Properties predicted by machine learning for possibly hypothetical materials (not first-principles results):

With ML-r2SCAN+rVV10 with HSE06 band edges, we obtain for a Bi_{Ge} center in GeSnS3 (P212121) (remark: further charges may be stable) a transition level above valence band (+1/0) of 0.85 eV.
Calculations on a Fe_{Sb} center in Ba2YSbO6 (Fm-3m) with ML-hybrid DFT (HSE06) (remark: further charges may be stable) yield a transition level above valence band (+1/0) of 0.38 eV.